Machine-learning estimates, not calculations

{"formula": "CuSe₂(101)/GaS(0001)", "xc": "estimated r²SCAN+rVV10", "remark": "this method failed a lab check: work of separation", "W_sep [J/m²]": 0.24}
{"formula": "Ti₂N(110)/Sr₂PdO₃(001)", "xc": "estimated r²SCAN+rVV10", "remark": "this method failed a lab check: work of separation", "W_sep [J/m²]": 2.67}
{"formula": "ThRh₃(100)/SrS(100)", "xc": "estimated r²SCAN+rVV10", "remark": "this method failed a lab check: work of separation", "W_sep [J/m²]": 1.7}
{"formula": "TiH₂(101)/Zr(101̄0)", "xc": "estimated r²SCAN+rVV10", "W_sep [J/m²]": 3.01}
{"formula": "Ag(001)/PtSi(011)", "xc": "estimated r²SCAN+rVV10", "remark": "this method has passed no lab check, and failed one on pairs that react", "W_sep [J/m²]": 2.17}
{"formula": "Pna21 ZnGeN2(010) on Pnma CaTiO3(010)", "xc": "estimated r²SCAN+rVV10", "W_sep [J/m²]": 2.31}
{"formula": "Pnma Ir2Si(001) on Pm-3m ThTe(110)", "xc": "estimated r²SCAN+rVV10", "W_sep [J/m²]": 3.64}
{"formula": "Pm-3n V3Sn(110) on P63/mmc Zr(0001)", "xc": "estimated r²SCAN+rVV10", "W_sep [J/m²]": 4.19}
{"formula": "VB₂(101̄1)/AlB2-type YSi₂(112̄0)", "xc": "estimated r²SCAN+rVV10", "W_sep [J/m²]": 2.16}
{"formula": "Sr₂Ge(001)/AlGaN₂(010) [wurtzite (10-10)]", "xc": "estimated r²SCAN+rVV10", "W_sep [J/m²]": 1.44}
{"formula": "R-3c Ni3C(11-23) on P63/mmc Ti(0001)", "xc": "estimated r²SCAN+rVV10", "W_sep [J/m²]": 5.9}
{"formula": "TiN(001)/Al-terminated Ta₂AlC(0001)", "xc": "estimated r²SCAN+rVV10", "remark": "this method has passed no lab check, and failed one on pairs that react", "W_sep [J/m²]": 1.6}
{"formula": "TiAl(110)/OsSi(110)", "xc": "estimated r²SCAN+rVV10", "remark": "this method failed a lab check: work of separation", "W_sep [J/m²]": 3.73}
{"formula": "MgGeAs₂(100)/LaOCl(001)", "xc": "estimated r²SCAN+rVV10", "W_sep [J/m²]": 0.56}
{"formula": "CsPbCl₃(110)/AgInS₂(110)", "xc": "estimated r²SCAN+rVV10", "W_sep [J/m²]": 0.38}
{"formula": "tetragonal ZrO₂(101)/BaF₂(111)", "xc": "estimated r²SCAN+rVV10", "W_sep [J/m²]": 1.12}
{"formula": "Ta₂C(0001)/Ni₃Si(111)", "xc": "estimated r²SCAN+rVV10", "W_sep [J/m²]": 5.32}
{"formula": "YbHg(110)/VTc(111)", "xc": "estimated r²SCAN+rVV10", "W_sep [J/m²]": 2.79}
{"formula": "Li(110)/AlF₃(112̄0)", "xc": "estimated r²SCAN+rVV10", "remark": "this method failed a lab check: a work of adhesion's change between two substrates", "W_sep [J/m²]": 0.98}
{"formula": "V₃Si(110)/NdHg(111)", "xc": "estimated r²SCAN+rVV10", "W_sep [J/m²]": 3.17}
{"formula": "GaP(110)/Zn₂V₂O₇(021)", "xc": "estimated r²SCAN+rVV10", "W_sep [J/m²]": 0.73}
{"formula": "ScB₁₂(110)/Gd₂O₃(110)", "xc": "estimated r²SCAN+rVV10", "remark": "this method failed a lab check: work of separation", "W_sep [J/m²]": 2.48}
{"formula": "Ir(111)/RbTmO₂(0001)", "xc": "estimated r²SCAN+rVV10", "remark": "this method failed a lab check: work of separation", "W_sep [J/m²]": 0.55}
{"formula": "TiRe(110)/AgInSe₂(110)", "xc": "estimated r²SCAN+rVV10", "remark": "this method failed a lab check: work of separation", "W_sep [J/m²]": 2.43}